# Surrogate-model predictions for possibly hypothetical materials (not simulated directly)

orthorhombic Nb3B4 (101)/hexagonal InN (10-10) interface | ML-r²SCAN+rVV10 with HSE06 band edges (remark: this method failed a lab check) | electron barrier height: -0.79 eV
cubic MgAg (110)/cubic AlP (100) interface, fit 2 | ML-r²SCAN+rVV10 with HSE06 band edges (remark: this method failed a lab check) | electron barrier height: 0.73 eV
bcc Mo (110)/enargite Cu3AsS4 (010) interface | ML-r²SCAN+rVV10 with HSE06 band edges (remark: this method failed a lab check) | electron barrier height: 0.45 eV
Fm-3m Pb(111) on R-3m Bi2Se3(0001) | ML-r²SCAN+rVV10 with HSE06 band edges (remark: this method failed a lab check) | electron barrier height: -0.99 eV